Estimated by a model fitted to DFT

{"formula": "bcc Ta(110)/α-Pt₂Si(101)", "xc": "ML-predicted r²SCAN+rVV10", "interfacial work of separation [J m-2]": 4.06}
{"formula": "cubic TaC(100)/β-BeO₂H₂(001)", "xc": "ML-predicted r²SCAN+rVV10", "remark": "this method failed a lab check: work of separation", "interfacial work of separation [J m-2]": 0.85}
{"formula": "cubic Ba₂MgWO₆(100)/kesterite Cu₂ZnGeTe₄(100)", "xc": "ML-predicted r²SCAN+rVV10", "interfacial work of separation [J m-2]": 0.49}
{"formula": "B2 YAg(110)/trigonal GeO₂(10-10)", "xc": "ML-predicted r²SCAN+rVV10", "remark": "this method failed a lab check: work of separation", "interfacial work of separation [J m-2]": 3.58}
{"formula": "rhombohedral MoB₂(10-14)/NiAs-type RhTe(10-10)", "xc": "ML-predicted r²SCAN+rVV10", "interfacial work of separation [J m-2]": 1.68}
{"formula": "trigonal Ta₂C(0001)/A15 Nb₃Au(110)", "xc": "ML-predicted r²SCAN+rVV10", "interfacial work of separation [J m-2]": 4.96}
{"formula": "cubic YB₁₂(110)/perovskite Ti₃AlC(110)", "xc": "ML-predicted r²SCAN+rVV10", "interfacial work of separation [J m-2]": 6.04}
{"formula": "I41md NbAs(001) on P-6m2 MoP(10-10)", "xc": "ML-predicted r²SCAN+rVV10", "interfacial work of separation [J m-2]": 3.74}